All results below come from a machine-learned surrogate that estimates what the named method would give; none is a calculation or measurement. Some random noise has been added.

Turning to a layer of Ir(001) on a substrate of lithium metasilicate-type Li2SiO3(100) with O at a dose of 9.4e14 cm^-2 sandwiched between them (remark: this method failed a lab check: a work of adhesion's change between two substrates), the ML-estimated r2SCAN+rVV10 work of separation after relaxation amounts to 1.0 J/m2.
Result for a film of Ag(001) on WSi2(001) (molybdenum disilicide structure) with Cl at a coverage of 1 ML at the interface (remark: not checked against measurements), ML-estimated r2SCAN level, relaxed interfacial work of separation: about 0.6 J/m².
Q: What is the ML-estimated HSE06 neutral-pair binding energy (positive when the pair is more stable than its separate neutral parts) for a defect pair in In2O3 with an interstitial vanadium atom next to W at an interstitial site? A: 0.67 eV.
ML-estimated HSE06 pairwise binding energy for substitutional Ca on the Ge site and a single As atom replacing Ge side by side in SiGe, ordered as zinc blende (the real alloy is random) (remark: all defects neutral): 1.1 eV.
Our ML-estimated HSE06 estimate of the pair binding energy for a complex of interstitial Mn and Fe on the Ge sublattice at nearest-neighbour separation in germanium (remark: all defects neutral) is 2.3 eV.
Going by ML-estimated HSE06, the pair binding energy (energy of the isolated neutral defects minus that of the neutral pair) for hafnon, HfSiO4 containing a single Pt atom replacing Si and the Nb_Si substitutional defect as nearest neighbours should be 5.04 eV.
Estimated interfacial segregation energy for C on the Si sublattice sitting between the Zr5Ge3 (Mn5Si3 type) film and the Si(001) surface (remark: an idealized interface) (ML-estimated r2SCAN): -1.0 eV.
For the nearest-neighbour configuration of the N interstitial and Ca at a site normally held by Zr in HfZrO4 (Pc) (remark: all defects neutral), the defect-defect binding energy at the ML-estimated HSE06 level of theory is 1.3 eV.
Here the relaxed work of separation for Nb(110) on LaScO3(010) (orthorhombic perovskite structure) with F impurities at 4.6e14 cm⁻² between them (remark: this method failed a lab check: a work of adhesion's change between two substrates) is given by ML-estimated r2SCAN+rVV10 as about 2.4 J/m².
